# Approximate values from a learned model for real and hypothetical materials

Calculations on Ba₂AgNi₃F₁₂ in C2/m with ML-r²SCAN+U yield a DOS effective mass md* of the conduction band of 5.9 m_e.
Calculations on Sr5In2O8 in I4/mmm (at 300 K) with ML-r2SCAN meta-GGA yield an isochoric heat capacity Cv of 2.23 MJ/(m³ K).